According to ML-r2SCAN, hexagonal MgNi₃Si₂ (P6/mmm, #191) has a density of 5.49 g/cm3.
At the ML-r2SCAN level, GeAl2 (Fd-3m) shows a density of 3.91 g/cm3.
According to ML-r2SCAN, Ti3N4 (Pnma) has a density of 4.67 g/cm3.
At the ML-r2SCAN level, tetragonal CuTe₂AsP₄ (I4̄2m, #121) shows a density of 4.40 g/cm3.
At the ML-r2SCAN level, monoclinic Zr₁₀Ge₃Sb₆As₂ (Pc, #7) shows a density of 7.27 g/cm3.
At the ML-r2SCAN+rVV10 level, hexagonal IrMoFe₂TiSeO₁₁ (P6₃22, #182) shows a density of 6.07 g/cm3.
According to ML-r2SCAN, tetragonal Ag₅CdSbPS (P4mm, #99) has a density of 7.60 g/cm3.
At the ML-r2SCANh level, monoclinic Zn₁₅HfBSe₁₆O (Cm, #8) shows a density of 5.50 g/cm3.